Surrogate-model predictions

Pm-3m MgPd(110) on Cmcm AgCuS(100) by ML-estimated r2SCAN+rVV10 (remark: this method failed a lab check: work of separation) => W_sep 1.5 J/m²
film of hexagonal TaSi2(10-11) on cubic ScPt(111) by ML-estimated r2SCAN+rVV10 => W_sep 3.4 J/m²
film of Co2Si-type Ni2Ge(101) on orthorhombic ZrGe2(021) by ML-estimated r2SCAN+rVV10 => W_sep 2.7 J/m²
Fm-3m CsF(100) on P42/mnm MgSb2O6(100) by ML-estimated r2SCAN+rVV10 => W_sep 0.4 J/m²
Pnma Co2Si(100) on R-3m SrZrN2(10-14) by ML-estimated r2SCAN+rVV10 (remark: this method failed a lab check: work of separation) => W_sep 3.1 J/m²
film of orthorhombic BaAu2P4(001) on t-ZrO2(100) by ML-estimated r2SCAN+rVV10 => W_sep 1 J/m²
film of tetragonal YSi2(103) on ε-Ni3N(0001) by ML-estimated r2SCAN+rVV10 => W_sep 3.7 J/m²
P63/mmc Hf(0001) on Pnna BiTaO4(010) by ML-estimated r2SCAN+rVV10 (remark: this method failed a lab check: work of separation) => W_sep 2.3 J/m²
film of tetragonal Fe2B(001) on rhombohedral Sb2Te3(0001) by ML-estimated r2SCAN+rVV10 (remark: this method failed a lab check: work of separation) => W_sep 1.7 J/m²
film of tetragonal BaNb4O6(001) on rhombohedral Ba2NF(10-14) by ML-estimated r2SCAN+rVV10 (remark: this method failed a lab check: work of separation) => W_sep 2.4 J/m²
film of hexagonal ScB2(0001) on orthorhombic Nb3B4(001) by ML-estimated r2SCAN+rVV10 => W_sep 5.5 J/m²
film of hexagonal MoSe2(0001) on spinel ZnCr2O4(111) by ML-estimated r2SCAN+rVV10 => W_sep 0.3 J/m²